Estimates from a network trained on simulations for real and hypothetical materials (not first-principles results)

ML-r²SCAN run on Sc3ZnFe2 in P4/mmm finished: intrinsic resistivity at 300 K = 26 μΩ·cm
ML-HSE06 with spin–orbit coupling run on Hg0.125Zn0.4375Cd0.4375S0.4375Te0.5625/In0.875Ga0.125As on InAs(110) (remark: this method failed a lab check) finished: valence band step from In0.875Ga0.125As to Hg0.125Zn0.4375Cd0.4375S0.4375Te0.5625 = -0.3 eV
ML-r²SCAN+rVV10 run on Na2Te(110) deposited on tetragonal MoO2(101) (remark: this method failed a lab check) finished: work of separation = 0.9 J m-2
ML-r²SCAN+rVV10 run on BaIrAgH6 in Pccm, (102)-oriented surface finished: surface energy = 0.6 J m-2
ML-r²SCAN run on CrGe3 in P42/mnm, (110) surface finished: WF = 4.5 eV
ML-r²SCAN+U run on Ba3MnSn2O9 in P-3m1, (01-12)-oriented surface finished: surface energy = 1.2 J m-2
ML-r²SCAN run on Ni5InGa in P4/mmm (remark: without LO-TO splitting) finished: highest optical phonon frequency at Γ = 290 cm⁻¹
ML-r²SCAN run on amorphous Co52Fe28B20 (remark: a learned potential made the glass; the modulus is about 15% above a fully relaxed glass's) finished: elastic modulus = 179 GPa
ML-r²SCAN run on NiPt in Pnma, (210)-oriented surface finished: WF = 5.1 eV
ML-r²SCAN with HSE06 band edges run on Hf2Ga3/BeTe(001) (remark: this method failed a lab check) finished: φBn = 1.8 eV
ML-r²SCAN run on Ba3La3Ti4NbO18 in R3m finished: hole effective mass mh* = 3.2 mₑ
ML-r²SCAN+rVV10 run on Li(110)/AlF3(11−20) stack (remark: this method failed a lab check) finished: work of separation = 0.9 J m-2
an ML model of the study of adsorption in HSE06+D4 (starting from r²SCAN's structures) run on OsSeS in Cm, (20-1) surface finished: adsorption energy ΔE_H calculated with HSE06+D4 = -0.7 eV
an ML model of a dielectric-dependent hybrid with spin–orbit coupling run on SrZrxSn1−xO3 (x = 0.75)/BaZrxTi1−xO3 (x = 0.25) heterostructure on AgSbO3(001) (remark: this method failed a lab check) finished: conduction band step from SrZr0.75Sn0.25O3 to BaZr0.25Ti0.75O3 = -2.4 eV
ML-r²SCAN run on amorphous Si0.78Li0.18B0.04O1.71 (remark: a learned potential made the glass) finished: static dielectric constant = 4.6
ML-r²SCAN run on WIrP in Pnma finished: incompressibility = 299 GPa
ML-r²SCAN run on Ag2InBS4 in I-4 finished: elastic shear modulus = 18 GPa
ML-PBEsol run on Ir6Si2Zr in P-62m finished: intrinsic resistivity at 300 K = 72 μΩ·cm
ML-r²SCAN run on amorphous Si0.47La0.44Al0.09O1.735 (remark: a learned potential made the glass) finished: ΔEf = -3.3 eV/atom
ML-PBE0 run on Mg7CdSiPt7O24 in R3 finished: ε∞ = 4.8
ML-r²SCAN with HSE06 band edges run on ordered SrZr0.5Ti0.5O3 in Fm-3m, N_O, in the growth that favours it most (remark: further charges may be stable) finished: formation energy with the Fermi level at midgap = 1.8 eV
ML-r²SCAN run on LaNiIn in P-62m, V_Ni^{0}, Ni-rich finished: E_form = 0.5 eV
ML-r²SCAN run on amorphous Mg37B23Zr22Si18 oxide (remark: a learned potential made the glass) finished: static dielectric constant = 10
ML-r²SCAN run on Ti15ZnAl16 in P4/mmm finished: elastic shear modulus = 81 GPa